1. tetragonal Pt2Si(100)/orthorhombic Rh2O3(100): ML-r²SCAN+rVV10 with HSE06 band edges (remark: this method failed a lab check) n-type Schottky barrier 1.25 eV
2. Si in Ni at 400 K: ML-r²SCAN intergranular segregation free energy -0.43 eV
3. K2Cr2SnS6 [C2/m], (112) slab, from the bulk band edges: ML-r²SCAN ionization potential (IP) 5.33 eV
4. P4/nmm PrOBr(001) on I-42m Cu2HgSiTe4(001): ML-r²SCAN+rVV10 with HSE06 band edges (remark: 4f levels left out) VBO (PrOBr − Cu2HgSiTe4) -3.07 eV
5. Al0.75Ga0.25As/Al0.5Ga0.5As0.375Sb0.625 on InP(001): ML-HSE06 + spin-orbit coupling (remark: this method failed a lab check) CBO (Al0.5Ga0.5As0.375Sb0.625 − Al0.75Ga0.25As) 0.35 eV
6. TiVO4 [P42/mcm]: ML-HSE06 electronic part of the relative permittivity (εel) 5.70
7. NaSiB3 [R-3m], Ta_Si: ML-DD-RSH-CAM (remark: further charges may be stable) E(0/-) - E_VBM 2.60 eV
8. amorphous zinc-silicon-selenium (6 at.% Zn, 50 at.% Si and 44 at.% Se): ML-r²SCAN (remark: a learned potential made the glass) εs 9.3
9. LaNd2Sb3S4O8 [P-1]: ML-HSE06 electronic part of the relative permittivity (εel) 5.22
10. Tl3Cu2TaO9 [P-3m1]: ML-HSE06 predicted Eg 0.73 eV
11. Sr0.5Pb0.5SnO3/SrZrO3 on Ba0.5Pb0.5SnO3(001): an ML model of a dielectric-dependent hybrid + spin-orbit coupling (remark: this method failed a lab check) VBO (Sr0.5Pb0.5SnO3 − SrZrO3) 0.86 eV
12. AgInSnSe4 [I-4]: ML-HSE06 electronic part of the relative permittivity (εel) 7.02